Estimates for ideal, clean interfaces

Task: estimate the surrogate r2SCAN+rVV10 result for Fm3̄m YSe(100)/P4₂/mnm MgSb₂O₆(100) (remark: this method failed a lab check: work of separation).
Answer: W_sep 2.93 J/m2

Task: estimate the surrogate r2SCAN+rVV10 result for R-3m Bi(01-12) on Cmc21 Zn2PN3(100) (remark: this method failed a lab check: work of separation).
Answer: W_sep 0.53 J/m2

Q: What does surrogate r2SCAN+rVV10 give for Cmc2₁ WP₂(111)/Fm3̄m NiSi₂(111)?
A: The W_sep is 2.14 J/m2.

Task: estimate the surrogate r2SCAN+rVV10 result for Fm3̄m Rh(100)/C2/c BiO₂(100) (remark: this method failed a lab check: work of separation).
Answer: W_sep 2.11 J/m2

Q: What does surrogate r2SCAN+rVV10 give for a film of Rh(001) on CdF₂(110) (remark: this method failed a lab check: a work of adhesion's change between two substrates)?
A: The W_sep is 1.42 J/m2.

Q: What does surrogate r2SCAN+rVV10 give for Fm3̄m YSe(100)/P6₃/mmc Zr(101̄1)?
A: The W_sep is 1.76 J/m2.

Task: estimate the surrogate r2SCAN+rVV10 result for Fm3̄m Co₂FeAl(111)/C2/c SrAl₄O₇(100) (remark: this method failed a lab check: work of separation).
Answer: W_sep 0.74 J/m2

Task: estimate the surrogate r2SCAN+rVV10 result for R-3m LiCoO2(10-14) on Pa-3 RuTe2(100).
Answer: W_sep 0.64 J/m2

Q: What does surrogate r2SCAN+rVV10 give for Fm3̄m Fe₃Al(100)/Pm3̄m RuAl(110)?
A: The W_sep is 3.91 J/m2.

Task: estimate the surrogate r2SCAN+rVV10 result for Pm3̄m CuAu₃(100)/P4₂/mnm TaO₂(100).
Answer: W_sep 1.21 J/m2

Q: What does surrogate r2SCAN+rVV10 give for I4/mcm W₅Si₃(110)/P6̄m2 WC(112̄0)?
A: The W_sep is 4.81 J/m2.

Task: estimate the surrogate r2SCAN+rVV10 result for R3̄m CdCN₂(011̄2)/Fd3̄m MgSc₂S₄(100).
Answer: W_sep 0.56 J/m2